Surrogate-model predictions

* CaAg (010) [Cmcm]/ScSe (100) [Fm-3m] interface: ML-predicted r²SCAN+rVV10 ideal work of separation 0.88 J m⁻²
* F-43m CdS(100) on Fm-3m Na2Se(111): ML-predicted r²SCAN+rVV10 ideal work of separation 0.74 J m⁻²
* Tm2O2S (0001) [P-3m1]/Ca3AsN (110) [Pnma] interface: ML-predicted r²SCAN+rVV10 ideal work of separation 1.17 J m⁻²
* P-4m2 AlGaAs2(001) [zincblende (100)] on Fm-3m CdF2(110): ML-predicted r²SCAN+rVV10 ideal work of separation 1.23 J m⁻²
* ScAl3 (111) [Pm-3m]/Ti3AlN (111) [Pm-3m] interface: ML-predicted r²SCAN+rVV10 ideal work of separation 3.51 J m⁻²
* Ni3Si (110) [Pm-3m]/BaTiO3 (110) [P4mm] interface: ML-predicted r²SCAN+rVV10 (remark: this method failed a lab check: work of separation) ideal work of separation 1.56 J m⁻²
* Ir (110) [Fm-3m]/BiPO4 (10-10) [P3121] interface: ML-predicted r²SCAN+rVV10 (remark: this method failed a lab check: work of separation) ideal work of separation 1.58 J m⁻²
* YSi (001) [Cmcm]/Fe (100) [Im-3m] interface: ML-predicted r²SCAN+rVV10 ideal work of separation 3.1 J m⁻²
* interface between NiAl (110) and CaMoO4 (112): ML-predicted r²SCAN+rVV10 (remark: this method failed a lab check: a work of adhesion's change between two substrates) ideal work of separation 0.65 J m⁻²
* NaYS2 (0001) [R-3m]/NaHoS2 (10-11) [R-3m] interface: ML-predicted r²SCAN+rVV10 ideal work of separation 0.75 J m⁻²
* C (0001) [P63/mmc]/FeSn (20-21) [P6/mmm] interface: ML-predicted r²SCAN+rVV10 ideal work of separation 0.1 J m⁻²
* interface between Co (0001) and VC (001): ML-predicted r²SCAN+rVV10 (remark: this method has passed no lab check, and failed one on pairs that react) ideal work of separation 3.45 J m⁻²